crystal	space group	system	theory	remark	result
MoSSe monolayer (Se side down) on a Cd(0001) electrode	-	-	ML-r2SCAN+rVV10	-	unrelaxed W_sep 0.46 J/m²
Al4 Ru1 Sb1	No. 216	-	ML-r2SCAN meta-GGA	-	shear modulus of elasticity 41.3 GPa
crystalline Pt3Ag gate on a-ZrO2, interfacial oxygen 7 nm⁻²	-	-	ML-r2SCAN meta-GGA	a learned potential made the glass; this method failed a lab check	effective work function 6.22 eV
interface of SiGe (Ge fraction 0.96875) with AlP grown on InP(001)	-	-	ML-HSE06+SOC	this method failed a lab check	conduction band offset (AlP relative to Si0.03125Ge0.96875) -0.05 eV
Ba1 Cd2 La1 Te4	No. 31	-	ML-r2SCAN+rVV10	-	bulk modulus B 35.6 GPa
Pt(001) on CaO(110) (rock salt structure)	-	-	ML-r2SCAN+rVV10 with HSE06 band edges	-	Schottky barrier height for electrons 2.71 eV
P63/mmc Pt2B(0001) on Pnma SrCaGe(100)	-	-	ML-r2SCAN+rVV10	this method failed a lab check	work of interfacial separation 2.15 J/m²
glassy Si0.58Sc0.28Sr0.07Ti0.07O1.79	-	-	ML-r2SCAN meta-GGA	a learned potential made the glass	formation energy -3.17 eV atom⁻¹
Er2 Ge6 Rh11 Sn5	No. 2	-	ML-HSE06 hybrid DFT	4f levels left out	predicted VBM–CBM gap 0.00 eV
Ca1 Li2 Sb1 (100)	No. 225	-	ML-r2SCAN meta-GGA	-	vacuum work function 2.62 eV
a-Mo0.63Ti0.26Al0.11	-	-	ML-r2SCAN meta-GGA	a learned potential made the glass; the modulus is about 15% above a fully relaxed glass's	elastic modulus (E) 139 GPa
Al2 Ba1 Ga2	No. 139	-	ML-r2SCAN meta-GGA	-	bulk modulus B 55 GPa
Ge3 In1 Sr2 (11-20)	No. 156	-	ML-r2SCAN meta-GGA	-	γ_surf 0.60 J/m²
La(111) on B-ended ReB2(0001) (rhenium diboride structure)	-	-	ML-r2SCAN+rVV10	this method failed a lab check	work of separation (WoS) 3.32 J/m²
TiPd6Ni	P4/mmm	-	ML-r2SCAN meta-GGA	-	predicted VBM–CBM gap 0.00 eV
Cl2 O6 Pb3 Se2	No. 15	-	ML-r2SCAN meta-GGA	-	hole mass 2.22 mₑ
TaPt2	Immm	(010) surface	ML-r2SCAN meta-GGA	-	vacuum work function 5.16 eV
AgAlTe2(101) with a Ge(110) overlayer	-	-	ML-r2SCAN+rVV10	this method failed a lab check	work of interfacial separation 0.89 J/m²
Al3 Mg1 N5 Sn1	No. 4	-	ML-r2SCANh	-	predicted VBM–CBM gap 3.83 eV
Bi4 Ge1 Te7	No. 164	Ge_Bi + Bi_Ge antisite pair, charge: 0	ML-r2SCAN+rVV10	-	E_f (close antisite pair) 0.19 eV
Ca3MnI8	R-3m	-	ML-r2SCAN+U+rVV10	-	electron effective mass m* 0.93 mₑ
amorphous Nb–Ta–Ga–Ti–O (11.6 at.% Nb, 6.9 at.% Ta, 6.6 at.% Ga, 6.3 at.% Ti and 68.7 at.% O)	-	-	ML-r2SCAN with HSE06's shift	a learned potential made the glass; this method failed a lab check	predicted Tauc optical gap 4.27 eV
amorphous SiO2/HfO2 with an oxide layer of 75% Ca and 25% Ac	-	-	ML-r2SCAN meta-GGA	a learned potential made the glass; this method failed a lab check; the HfO2 is largely crystalline	Vt shift -0.830 V
Zn2SnO4(001) [spinel (100)] on an InGaN2(010) [wurtzite (10-10)] substrate	-	-	ML-r2SCAN+rVV10 with HSE06 band edges	-	valence band offset (Zn2SnO4 relative to InGaN2) -1.02 eV
glassy SiAlTaOxNy (Si:Al:Ta = 71:15:14, O:N = 80:20)	-	-	an ML model of a learned potential	-	volumetric mass density 3.28 g/cc
CuZn2GaS4	I-42m	-	ML-r2SCAN meta-GGA	without LO-TO splitting	highest optical phonon frequency at Γ 352 cm-1
diamond-structured C(111) with a Ni(111) overlayer	-	-	ML-r2SCAN+rVV10	this method failed a lab check	work of separation (WoS) 2.26 J/m²
La3 S6 Sb1	No. 36	cerium at the lanthanum position (CeLa), in the growth that favours it most	ML-r2SCAN+rVV10 with HSE06 band edges	further charges may be stable	defect formation energy E^f for a mid-gap Fermi level 0.34 eV
amorphous Sb37Si13Se37Te13	-	-	ML-r2SCAN+D3	a learned potential made the glass	predicted bandgap without tail states 1.36 eV
PtGa2 on a β-Ga2O3(-201) substrate	-	-	ML-r2SCAN with HSE06 band edges	this method failed a lab check	Schottky barrier height for electrons 0.55 eV
ScTiW2C3	Cm	-	ML-r2SCAN meta-GGA	-	bulk resistivity at room temperature 34.8 micro-ohm cm
Fm-3m CaO(100) on Fd-3m MgAl2O4(100)	-	-	ML-r2SCAN+rVV10	this method failed a lab check	work of interfacial separation 1.64 J/m²